Machine-learning estimates for possibly hypothetical materials (not simulated directly)

According to ML-HSE06, on the structure from r2SCAN+U+rVV10, Cs$_{2}$MgCl$_{4}$ in No. 139 has a HSE06 electronic dielectric constant of 2.7.
According to ML-HSE06, Rb$_{2}$ClF·2H$_{2}$O in No. 25 has an ε$_{∞}$ of 2.1.
At the ML-r²SCAN level, Al$_{2}$TeSe$_{2}$ in No. 150 shows an ε$_{∞}$ of 5.7.
According to ML-HSE06, Rb$_{5}$Ta$_{5}$Mn$_{4}$Cu$_{6}$S$_{20}$ in No. 15 has an ε$_{∞}$ of 4.7.
At the ML-r²SCAN level, GaAl3N4 in Cm shows an ε$_{∞}$ of 4.5.
According to ML-r²SCAN, Sc$_{2}$OSe$_{2}$ in No. 62 has an electronic part of the relative permittivity at the r²SCAN level of 7.9.
At the ML-HSE06 level, CaGa10O16 in Pna21 shows an ε$_{∞}$ of 3.5.
According to ML-r²SCAN, AuAsOS in No. 4 has an electronic part of the relative permittivity at the r²SCAN level of 5.1.
At the ML-HSE06 level, Ta$_{2}$Cu$_{2}$Si$_{3}$Se$_{3}$F$_{40}$ in No. 81 shows an ε$_{∞}$ of 2.1.
At the ML-HSE06 level, Rb4Al2Se5 in P-1 shows an ε$_{∞}$ of 3.6.
At the ML-HSE06, on the structure from r2SCAN level, InGaS2 in I-42d shows a HSE06 electronic dielectric constant of 6.9.
According to ML-HSE06, LuPtSb in No. 216 has an ε$_{∞}$ of 16.
At the ML-HSE06 level, Na$_{3}$H$_{3}$Lu$_{4}$O$_{9}$ in No. 10 shows an ε$_{∞}$ of 3.0.
At the ML-r²SCAN level, Sr$_{2}$GeO$_{4}$ in No. 62 shows an electronic part of the relative permittivity at the r²SCAN level of 3.0.
At the ML-PBE0 level, Ac$_{7}$Si$_{7}$B$_{7}$NO$_{37}$ in No. 152 shows an ε$_{∞}$ of 3.1.
According to ML-HSE06, AgGaLa$_{4}$Se$_{8}$ in No. 216 has an ε$_{∞}$ of 6.5.